Q: What does ML-DFT (r2SCAN) give for trigonal BiInGeO6 (space group P-31c, no. 163) (at a temperature of 300 K)?
A: The constant-volume volumetric heat capacity ρc_v is 2.64 MJ/(m³ K).